Output of a DFT surrogate for materials that may not exist (not calculations).

[ML-r2SCAN, quasi-harmonic to first order] Mo3C in Cm: mean linear thermal expansion at 300 K by r2SCAN = 5 10⁻⁶/K
[ML-r2SCAN, quasi-harmonic to first order] ScMnCrGa in F-43m: mean linear thermal expansion at 300 K by r2SCAN = 16 10⁻⁶/K
[ML-r2SCAN, quasi-harmonic to first order] HgSiO3 in Pm-3m: mean linear thermal expansion at 300 K by r2SCAN = 11 10⁻⁶/K
[ML-r2SCAN+rVV10, quasi-harmonic to first order] Ti3Si in Pm-3m: mean linear thermal expansion at 300 K by r2SCAN = 8 10⁻⁶/K
[ML-r2SCAN, quasi-harmonic to first order] AlBiO3 in P2_1/c: mean linear thermal expansion at 300 K by r2SCAN = 6 10⁻⁶/K
[ML-r2SCAN, quasi-harmonic to first order] TcNb4 in I4/m: mean linear thermal expansion at 300 K by r2SCAN = 6 10⁻⁶/K
[ML-r2SCAN meta-GGA] InTi2N in P-42_1m: mean linear thermal expansion at 300 K = 9 ppm/K
[ML-r2SCAN, quasi-harmonic to first order] SnHf8Ge7 in P-1: mean linear thermal expansion at 300 K by r2SCAN = 9 10⁻⁶/K
[ML-r2SCAN, quasi-harmonic to first order] Ti3PdN4 in Pm-3m: mean linear thermal expansion at 300 K by r2SCAN = 10 10⁻⁶/K
[ML-r2SCAN, quasi-harmonic to first order] Rh5Hf4Y in P4/mmm: mean linear thermal expansion at 300 K by r2SCAN = 9 10⁻⁶/K
[ML-r2SCAN meta-GGA] Hf2Be17 in R-3m: mean linear thermal expansion at 300 K = 9 ppm/K
[ML-r2SCAN meta-GGA] Ta3TiN4 in P4/mbm: mean linear thermal expansion at 300 K = 7 ppm/K
[ML-r2SCAN meta-GGA] In4Ti3Zr in Pm-3m: mean linear thermal expansion at 300 K = 11 ppm/K
[ML-r2SCAN, quasi-harmonic to first order] IrRhBaSb2 in I-4m2: mean linear thermal expansion at 300 K by r2SCAN = 12 10⁻⁶/K
[ML-r2SCAN+rVV10, quasi-harmonic to first order] LuLa2O3 in P-3m1: mean linear thermal expansion at 300 K by r2SCAN = 9 10⁻⁶/K
[ML-r2SCAN, quasi-harmonic to first order] Ca4Sn3SbAu4 in F-43m: mean linear thermal expansion at 300 K by r2SCAN = 16 10⁻⁶/K
[ML-r2SCAN, quasi-harmonic to first order] Ca2Si3Pb9O26 in C2: mean linear thermal expansion at 300 K by r2SCAN = 7 10⁻⁶/K
[ML-r2SCAN, quasi-harmonic to first order] AgAl3 in Pnma: mean linear thermal expansion at 300 K by r2SCAN = 18 10⁻⁶/K
[ML-r2SCAN, quasi-harmonic to first order] Sn6Ni3VLa6Ge5 in Pnma: mean linear thermal expansion at 300 K by r2SCAN = 13 10⁻⁶/K
[ML-r2SCAN, quasi-harmonic to first order] KNa4Co4V4O16F in I-4: mean linear thermal expansion at 300 K by r2SCAN = 14 10⁻⁶/K
[ML-r2SCAN, quasi-harmonic to first order] TaB4 in P4/mbm: mean linear thermal expansion at 300 K by r2SCAN = 5 10⁻⁶/K
[ML-r2SCAN, quasi-harmonic to first order] MnCoIr6 in P4/mmm: mean linear thermal expansion at 300 K by r2SCAN = 8 10⁻⁶/K
[ML-r2SCAN, quasi-harmonic to first order] BaCaHf6B8Ir6 in P6/mmm: mean linear thermal expansion at 300 K by r2SCAN = 7 10⁻⁶/K
[ML-r2SCAN meta-GGA] FeTiSi in P-3m1: mean linear thermal expansion at 300 K = 9 ppm/K